Sr8Ti3B4N5 (space group Immm) by ML-DFT (r2SCAN) → colour CIELAB (L*) 63.4